ML-r²SCAN predicts that ScFeCu4 (F-43m) has a reflectance at 450 nm of 55.8 %. ML-r²SCAN gives BaY$_3$Ir$_8$ (R3m) a reflectance at 450 nm of 62.8 %. ML-r²SCAN gives MgTi$_7$Ge$_{16}$Pt$_{56}$ (F222) a reflectance at 450 nm of 57.4 %. ML-r²SCAN gives Y$_4$Nb$_{12}$Co$_4$PdPt$_3$ (P-42m) a reflectance at 450 nm of 56.7 %. ML-r²SCAN gives MgZrNi$_{10}$ (P4$_2$mc) a reflectance at 450 nm of 59.2 %. ML-r²SCAN gives CrMoRhPd (Pmmm) a reflectance at 450 nm of 64.7 %. ML-r²SCAN gives Sc3RuB4 (C2/m) a reflectance at 450 nm of 45.2 %. ML-r²SCAN predicts that MnRh$_6$Sn (P4/mmm) has a reflectance at 450 nm of 65.4 %.